amorphous Si0.8B0.2O1.9 on 4H-SiC; ML-r2SCAN with hybrid band edges (remark: a learned potential made the glass; this method failed a lab check); conduction band offset (CBO, Si0.8B0.2O1.9 relative to 4H-SiC) 3.29 eV
a-Si0.9Al0.1O1.19N0.51/GaN gate stack; ML-r2SCAN with hybrid band edges (remark: a learned potential made the glass; this method failed a lab check); conduction band offset (CBO, Si0.9Al0.1O1.19N0.51 relative to GaN) 3.38 eV
a-BeO/4H-SiC gate stack; ML-r2SCAN with hybrid band edges (remark: a learned potential made the glass; this method failed a lab check); conduction band offset (CBO, BeO relative to 4H-SiC) 2.35 eV
a-Ge0.6Mg0.4O1.6/SiGe gate stack; ML-r2SCAN with hybrid band edges, after melting in r2SCAN (remark: this method failed a lab check); conduction band offset (CBO, Ge0.6Mg0.4O1.6 relative to SiGe) 0.98 eV
a-La0.6Hf0.4O1.7/ML MoS2 gate stack; ML-r2SCAN with hybrid band edges (remark: a learned potential made the glass; this method failed a lab check); conduction band offset (CBO, La0.6Hf0.4O1.7 relative to MoS2) 3.55 eV
a-Si0.6Zr0.4O2/Si gate stack; ML-r2SCAN with hybrid band edges (remark: a learned potential made the glass; this method failed a lab check); conduction band offset (CBO, Si0.6Zr0.4O2 relative to Si) 2.02 eV
a-Ta0.7Ti0.3O2.35/InAs gate stack; ML-r2SCAN with hybrid band edges (remark: a learned potential made the glass; this method failed a lab check); conduction band offset (CBO, Ta0.7Ti0.3O2.35 relative to InAs) 2.39 eV
amorphous Hf0.9B0.1O1.42N0.35 on monolayer MoS2; ML-r2SCAN with hybrid band edges (remark: a learned potential made the glass; this method failed a lab check); conduction band offset (CBO, Hf0.9B0.1O1.42N0.35 relative to MoS2) 2.08 eV
amorphous La0.6Zr0.4O1.7 on GaN; ML-r2SCAN with hybrid band edges (remark: a learned potential made the glass; this method failed a lab check); conduction band offset (CBO, La0.6Zr0.4O1.7 relative to GaN) 1.72 eV
a-Si0.8Ge0.2O1.8/4H-SiC gate stack; ML-r2SCAN with hybrid band edges (remark: a learned potential made the glass; this method failed a lab check); conduction band offset (CBO, Si0.8Ge0.2O1.8 relative to 4H-SiC) 2.20 eV
a-Ca0.9Al0.1O1.05/GaP gate stack; ML-r2SCAN with hybrid band edges (remark: a learned potential made the glass; this method failed a lab check); conduction band offset (CBO, Ca0.9Al0.1O1.05 relative to GaP) 0.95 eV
a-Mg0.8Hf0.2O1.2/GaN gate stack; ML-r2SCAN with hybrid band edges (remark: a learned potential made the glass; this method failed a lab check); conduction band offset (CBO, Mg0.8Hf0.2O1.2 relative to GaN) 1.24 eV
a-Al2Hf2O7/InP gate stack; ML-r2SCAN with hybrid band edges (remark: a learned potential made the glass; this method failed a lab check); conduction band offset (CBO, Al2Hf2O7 relative to InP) 2.89 eV
a-Ca0.9Mg0.1O/GaN gate stack; ML-r2SCAN with hybrid band edges (remark: a learned potential made the glass; this method failed a lab check); conduction band offset (CBO, Ca0.9Mg0.1O1 relative to GaN) 1.04 eV
amorphous Ge0.6Ga0.4O1.8 on GaN; ML-r2SCAN with hybrid band edges (remark: a learned potential made the glass; this method failed a lab check); conduction band offset (CBO, Ge0.6Ga0.4O1.8 relative to GaN) 0.82 eV
a-La0.7Hf0.3O1.65/Si gate stack; ML-r2SCAN with hybrid band edges (remark: a learned potential made the glass; this method failed a lab check); conduction band offset (CBO, La0.7Hf0.3O1.65 relative to Si) 1.84 eV
a-Hf0.9Si0.1O2/4H-SiC gate stack; ML-r2SCAN with hybrid band edges (remark: a learned potential made the glass; this method failed a lab check); conduction band offset (CBO, Hf0.9Si0.1O2 relative to 4H-SiC) 1.08 eV
a-Zn0.9Er0.1O1.05/4H-SiC gate stack; ML-r2SCAN with hybrid band edges (remark: a learned potential made the glass; this method failed a lab check; 4f levels left out); conduction band offset (CBO, Zn0.9Er0.1O1.05 relative to 4H-SiC) -1.75 eV
amorphous Si0.6In0.4O1.8 on Si; ML-r2SCAN with hybrid band edges (remark: a learned potential made the glass; this method failed a lab check); conduction band offset (CBO, Si0.6In0.4O1.8 relative to Si) 0.31 eV
a-Zr0.9Ti0.1O2/4H-SiC gate stack; ML-r2SCAN with hybrid band edges (remark: a learned potential made the glass; this method failed a lab check); conduction band offset (CBO, Zr0.9Ti0.1O2 relative to 4H-SiC) 0.15 eV
a-Ge0.7P0.3O1.84N0.2/GaN gate stack; ML-r2SCAN with hybrid band edges (remark: a learned potential made the glass; this method failed a lab check); conduction band offset (CBO, Ge0.7P0.3O1.84N0.2 relative to GaN) 1.73 eV
a-Ti0.6Ta0.4O2.2/4H-SiC gate stack; ML-r2SCAN with hybrid band edges (remark: a learned potential made the glass; this method failed a lab check); conduction band offset (CBO, Ti0.6Ta0.4O2.2 relative to 4H-SiC) -0.11 eV
a-Be0.7Zr0.3S1.3/ML MoS2 gate stack; ML-r2SCAN with hybrid band edges (remark: a learned potential made the glass; this method failed a lab check); conduction band offset (CBO, Be0.7Zr0.3S1.3 relative to MoS2) 1.37 eV
a-Zr0.6Ge0.4O2/GaAs gate stack; ML-r2SCAN with hybrid band edges (remark: a learned potential made the glass; this method failed a lab check); conduction band offset (CBO, Zr0.6Ge0.4O2 relative to GaAs) 1.60 eV